Machine-learning estimates, not calculations

When the Sn_Si-H_i complex in SiGe, ordered as zinc blende (the real alloy is random) is calculated with ML-estimated HSE06, the defect-pair binding energy for Sn_Si(0) + H_i(-1) → Sn_Si–H_i(-1) is 0.12 eV.

When a complex of Li in place of one Ge atom and a V_O vacancy in rutile GeO2 is calculated with estimated HSE06, the pair binding energy (Li_Ge(-2) + v_O(+2) → Li_Ge–v_O(0)) is 2.79 eV.

When the Ni-on-Al substitution and one N atom in place of a host O atom on neighbouring sites in α-Al2O3 is calculated with ML-HSE06, the pair binding energy for a Fermi level at mid-gap is -0.28 eV.

We ran estimated HSE06 on B occupying one Ga site and Be occupying one Ga site side by side in zinc-blende GaAs in F-43m and found that its complex binding energy, B_Ga(0) + Be_Ga(-1) → B_Ga–Be_Ga(-1) is -0.07 eV.

When a Cl interstitial paired with a Cr atom at an interstitial site in cubic Sc2O3 is calculated with surrogate HSE06, the energy released by the reaction Cl_i(-1) + Cr_i(+1) → Cl_i–Cr_i(0) is 0.9 eV.

When K on Ga's site next to Zn on Ga's site in wurtzite GaN in P63mc is calculated with ML-estimated HSE06, the binding energy (positive if they attract) (K_Ga(-2) + Zn_Ga(-1) → K_Ga–Zn_Ga(-3)) is -0.8 eV.

We ran surrogate HSE06 on the Cl_i-Na_i pair in diamond-cubic Ge and found that its binding energy associated with Cl_i(0) + Na_i(+1) → Cl_i–Na_i(+1) is 0.28 eV.

We ran surrogate HSE06 on the Sr_Zn-Mn_i pair in crystalline InGaZnO4, with Ga and Zn ordered in rows and found that its binding energy (attraction positive) for Sr_Zn(0) + Mn_i(+2) → Sr_Zn–Mn_i(+2) is 0.03 eV.

We ran ML-predicted HSE06 on the nearest-neighbour configuration of one Cl atom in an interstitial position and substitutional F on the O site in hexagonal La2O3 in P-3m1 and found that its pair binding energy (F_O(+1) + Cl_i(+1) → F_O–Cl_i(+2)) is 0.02 eV.

We ran ML-HSE06 on B on Hf's site next to interstitial vanadium (V, which isn't a vacancy) in HfO2 in Pca21 and found that its binding energy for B_{Hf}⁺ + vanadium_{i}³⁺ → (B_{Hf}–vanadium_{i})⁴⁺ (positive if bound) is 1.64 eV.

When the W-on-Si substitution in the first coordination shell of S at a site normally held by N in orthorhombic Si2N2O is calculated with ML-estimated HSE06, the energy lowering upon pairing, S_N(-1) + W_Si(-1) → S_N–W_Si(-2) is 0.54 eV.

We ran ML-predicted HSE06 on a complex of a Sc_C substitution and a Li interstitial in 3C-SiC and found that its fixed-charge binding energy for Sc_C(+1) + Li_i(+1) → Sc_C–Li_i(+2) is 0.39 eV.